Machine-learning estimates, not calculations

{"compound": "Si2N2O", "space_group": "Cmc21", "system": "C occupying one O site directly beside substitutional Sc on the Si site", "method": "ML-HSE06", "pair binding energy at total charge +1 [eV]": 1.55}
{"compound": "ZnTe", "system": "+4 state of interstitial Mo atoms, zinc-blende", "method": "ML-predicted HSE06", "diffusion barrier [eV]": 1.39}
{"compound": "zinc-blende SiGe", "space_group": "F-43m", "system": "Au on the Ge sublattice and As occupying one Ge site side by side, an ordered alloy", "method": "ML-predicted HSE06", "fixed-charge binding energy for As_Ge(+1) + Au_Ge(-2) + e⁻ → As_Ge–Au_Ge(-2) [eV]": 0.72}
{"compound": "α-GaN", "system": "Ca_Ga-Ni_i complex", "method": "estimated HSE06", "binding energy (positive if they attract) (Ca_Ga(-1) + Ni_i(+2) → Ca_Ga–Ni_i(+1)) [eV]": 1.54}
{"compound": "AlAs", "space_group": "F-43m", "system": "Ge atom at an interstitial site carrying total charge +1, zinc-blende", "method": "ML-predicted r2SCAN", "migration barrier [eV]": 1.16}
{"compound": "zinc-blende CdTe", "system": "single Be interstitial with Mg on the Cd sublattice as its nearest neighbour", "method": "ML-estimated HSE06", "Fermi-level-dependent binding energy at mid-gap [eV]": 0.09}
{"compound": "monoclinic HfO2", "space_group": "P21/c", "system": "one Al atom in place of a host Hf atom adjacent to interstitial Cu", "method": "surrogate HSE06", "remark": "shallow levels aren't counted", "+1/0 level, VBM-referenced [eV]": 2.87}
{"compound": "baddeleyite (ZrO2)", "system": "lithium atom occupying a zirconium site next to an extra, interstitial potassium atom", "method": "ML-estimated HSE06", "remark": "shallow levels aren't counted", "E_C − ε(0/-2) [eV]": 3.69}
{"compound": "α-quartz SiO2", "system": "complex of an interstitial Na atom and interstitial Cr at nearest-neighbour separation", "method": "surrogate HSE06", "remark": "shallow levels aren't counted", "transition level above valence band (+1/0) [eV]": 5.82}
{"compound": "SnO", "system": "interstitial W carrying total charge +3, tetragonal", "method": "surrogate HSE06", "activation energy for migration [eV]": 1.35}
{"compound": "cubic BN", "system": "interstitial Cr next to interstitial H", "method": "ML-estimated HSE06", "binding energy of the complex formed via Cr_i(+1) + H_i(-1) → Cr_i–H_i(0) [eV]": 2.56}
{"compound": "4H-SiC", "system": "Cu atom at an interstitial site beside O in place of one C atom", "method": "estimated HSE06", "remark": "shallow levels aren't counted", "ε(+3/+1) above the valence band maximum [eV]": 0.9}
{"compound": "rutile SnO2", "system": "Cl_i defect in the first coordination shell of a single Si atom replacing O", "method": "estimated HSE06", "remark": "shallow levels aren't counted", "+1/0 thermodynamic level (from VBM) [eV]": 2.26}
{"compound": "A-type La2O3", "system": "Be on La's site next to N on O's site", "method": "ML-estimated HSE06", "binding energy, neutral complex from neutral partners [eV]": 1.63}
{"compound": "Hf0.5Zr0.5O2 in hafnia's polar orthorhombic form, with Hf and Zr in alternate (001) planes", "system": "Ga atom occupying an O site next to Na substituting for Zr", "method": "ML-predicted HSE06", "charge-neutral pair binding energy [eV]": 7.4}
{"compound": "rutile GeO2", "system": "C_Ge-Si_Ge pair", "method": "ML-estimated HSE06", "remark": "shallow levels aren't counted", "+1/0 ionization level above the VBM [eV]": 0.38}
{"compound": "tetragonal SrTiO3", "system": "Ti vacancy in the first coordination shell of Li at a site normally held by Ti", "method": "estimated HSE06", "fixed-charge binding energy (q = -5) [eV]": 0.13}
{"compound": "α-Al2O3", "space_group": "R-3c", "system": "antimony substituting for aluminum next to a vacant aluminum site", "method": "ML-predicted HSE06", "remark": "shallow levels aren't counted", "transition level above valence band (+1/0) [eV]": 1.08}
{"compound": "bixbyite Sc2O3", "system": "Pd_i in the +3 charge state", "method": "estimated r2SCAN", "energy barrier for diffusion (excluding formation) [eV]": 1.93}
{"compound": "zinc-blende ZnS", "space_group": "F-43m", "system": "one Zr atom in place of a host Zn atom and an interstitial Fe atom on neighbouring sites", "method": "ML-predicted HSE06", "remark": "shallow levels aren't counted", "energy of the +3/+2 transition below the conduction band bottom [eV]": 2.26}
{"compound": "wurtzite AlN", "system": "nearest-neighbour configuration of one C atom in place of a host N atom and Nb on the Al sublattice", "method": "ML-estimated HSE06", "remark": "shallow levels aren't counted", "+1/0 thermodynamic level below the CBM [eV]": 1.72}
{"compound": "GaP", "space_group": "F-43m", "system": "vacancy-mediated Re_Ga (V_Ga partner) in the +1 charge state, zinc-blende", "method": "ML-estimated r2SCAN", "migration barrier [eV]": 2.5}
{"compound": "zincite (ZnO)", "system": "Al_Zn-S_O complex", "method": "ML-estimated HSE06", "reaction energy gain for Al_Zn(+1) + S_O(0) → Al_Zn–S_O(+1) [eV]": -0.33}
{"compound": "C", "space_group": "Fd-3m", "system": "Lu migration by the vacancy mechanism, diamond-cubic, on C's site, paired with a vacancy of C, charge 0", "method": "ML-estimated HSE06", "long-range migration barrier [eV]": 9.62}